Surrogate-model predictions

surrogate HSE06 gives migration of the C_{P}–V_{P} pair in zincblende InP (neutral) a migration barrier of 2.31 eV. estimated HSE06 predicts that the Mn_{Si}–Sn_{Si} pair in beta-Si3N4 (remark: shallow levels aren't counted) has a transition level above valence band (+1/0) of 1.25 eV. ML-estimated HSE06 predicts that the Mg_{Zr}–W_{Zr} pair in monoclinic ZrO2 (P21/c, No. 14) (remark: shallow levels aren't counted) has a transition level above valence band (+2/0) of 0.98 eV. ML-r2SCAN predicts that tantalum interstitial migration in zincblende ZnTe (-1 charge state) has a migration barrier of 1.37 eV. estimated HSE06 gives the Nb_{Al}–V_{Al} pair in α-Al2O3 (R-3c, No. 167) a binding energy (positive if they attract) (Nb_Al(0) + v_Al(-3) → Nb_Al–v_Al(-3)) of 0.47 eV. ML-predicted HSE06 gives the B_{W}–Cl_{S} pair in 2H-WS2 (P63/mmc, No. 194) a binding energy (positive if they attract) (B_W(-1) + Cl_S(+1) → B_W–Cl_S(0)) of 1.16 eV. ML-predicted HSE06 predicts that the Ti_{Hf}–H_{i} pair in HfO2 (Pca21, No. 29) has a binding energy (positive if they attract) (Ti_Hf(-1) + H_i(-1) → Ti_Hf–H_i(-2)) of 0.03 eV. ML-estimated HSE06 gives W migration by the interstitial mechanism in CdTe (F-43m) (zinc-blende, charge +2) a migration barrier of 1.05 eV.